Rough figures, taken from calculations and perturbed at random.

With the approximate r2SCAN+rVV10 functional, the interface separation energy for Pa-3 PtAs2(100) on Imma Zn2SnO4(001) [spinel (100)] works out to 1.5 J/m².
For monoclinic HfTe₃(001) deposited on tetragonal LaOF(100) (remark: this method failed a lab check: work of separation), the interface separation energy at the approximate r2SCAN+rVV10 level of theory is about 0.7 J/m².
With the approximate r2SCAN+rVV10 functional, the interface separation energy for cubic PrMg(110) deposited on monoclinic In₆S₇(101) (remark: this method failed a lab check: work of separation) works out to 1.7 J/m².
Approximate r2SCAN+rVV10 | hexagonal Ta₂GaC(0001) deposited on orthorhombic MgGeN₂(010) (remark: this method failed a lab check: work of separation) | interface separation energy | about 3.54 J/m²
Approximate r2SCAN+rVV10 | tetragonal CdSnP₂(110) deposited on cubic KMgH₃(110) | interface separation energy | about 1.11 J/m²
Within approximate r2SCAN+rVV10, the interface separation energy for cubic NdCd(100) deposited on orthorhombic Sr₂Nb₂O₇(010) (remark: this method failed a lab check: work of separation) comes to 2.03 J/m².
With exchange and correlation described by approximate r2SCAN+rVV10, the interface separation energy for cubic PrMg(110) deposited on orthorhombic GeSe(001) (remark: this method failed a lab check: work of separation) is 1.91 J/m².
